Q: What does ML-r2SCAN+rVV10 give for amorphous Si65Na21Co11Al3 oxide (remark: a learned potential made the glass)?
A: The Young's modulus is 58 GPa.

Task: estimate the ML-r2SCAN+rVV10 result for CdAlSbS(100) surface [Pca2_1].
Answer: ionization energy 5.5 eV

Task: estimate the ML-DFT-r2SCAN result for the (010) surface of Pd5YSe2 (palladium yttrium selenide) [P2/c].
Answer: adsorption energy of OH by r2SCAN -0.4 eV

Task: estimate the ML-DFT-r2SCAN result for SrMgIn2O5 [Pnma] (remark: without LO-TO splitting).
Answer: highest zone-center phonon 665 cm⁻¹

Q: What does ML-r2SCAN on a learned potential's paths give for cadmium diffusion via vacancies in CdGeP2 [I-42d] (ion charge: 2, path: the easiest)?
A: The migration barrier is 0.9 eV.

Q: What does ML-DFT-r2SCAN give for intermetallic Sc2TaGa3Pt [C2/m]?
A: The formation energy is -0.7 eV per atom.

Q: What does ML-r2SCAN+rVV10 give for the (210) surface of Dy3TlC (dysprosium thallium carbide) [Pm-3m]?
A: The surface energy is 1.7 J/m².

Q: What does ML-DFT-r2SCAN give for PdPTe [Pbcn]?
A: The electronic permittivity by r2SCAN is 15.

Task: estimate the ML-DFT-r2SCAN result for RbAsO2 [Pbcm].
Answer: electron effective mass 1.8 electron masses

Task: estimate the ML-r2SCAN+rVV10 result for the (201) surface of Er2HfS5 [Pbam] (remark: 4f levels left out).
Answer: ionization energy 5.9 eV

Q: What does ML-r2SCAN+rVV10 with HSE06 band edges give for the TiTe2/1L-ZrNCl contact (remark: this method failed a lab check)?
A: The electron barrier is 0.4 eV.

Task: estimate the ML model of the study of a defect (r2SCAN, against HSE06's band edges, with one trapped carrier's self-interaction removed) result for fluorine at the sulfur position in Be3SeS2 [Cmc2_1] (remark: further charges may be stable).
Answer: defect's formation energy in mid-gap, under the growth that favours it 1.7 eV